Rough figures, taken from calculations and perturbed at random.

The approximate r2SCAN+rVV10 with HSE06 band edges prediction for the valence offset (film less substrate) of Pnma Ca2Ge(100) on R-3m Ba3V2O8(0001) is 4.87 eV.
Within the approximate r2SCAN+rVV10 with HSE06 band edges approximation, the valence offset (film less substrate) for AlAs (110) on a Mg<sub>2</sub>GeO<sub>4</sub> (110) substrate takes the value about 2.59 eV.
In the case of Pnma Sb2S3(100) on F-43m ZnS(110), the valence offset (film less substrate) from approximate r2SCAN+rVV10 with HSE06 band edges is about 0.10 eV.
The entry for Mg<sub>2</sub>Si (111) on an InGaZnO<sub>4</sub> (11-20) substrate records the approximate r2SCAN+rVV10 with HSE06 band edges valence offset (film less substrate) as about 2.89 eV.
If you need the valence offset (film less substrate) for Ba<sub>2</sub>OTe (001) on a ScAlO<sub>3</sub> (100) substrate, approximate r2SCAN+rVV10 with HSE06 band edges gives about 3.35 eV.
[approximate r2SCAN+rVV10 with HSE06 band edges] The valence offset (film less substrate) for SiO<sub>2</sub> (001) [P4<sub>1</sub>2<sub>1</sub>2] on a PbTe (100) substrate is -3.1 eV.
In the case of rhombohedral InSe (0001) on a hexagonal CdS (10-10) substrate, the valence offset (film less substrate) from approximate r2SCAN+rVV10 with HSE06 band edges is about 0.6 eV.
For IrP<sub>3</sub> (100) on a SrBi<sub>2</sub>Ta<sub>2</sub>O<sub>9</sub> (100) substrate, the valence offset (film less substrate) expected from approximate r2SCAN+rVV10 with HSE06 band edges is about 3.70 eV.
In approximate r2SCAN+rVV10 with HSE06 band edges, the valence offset (film less substrate) associated with P-31m SrSb2O6(11-20) on Fm-3m CaF2(110) is 2.47 eV.
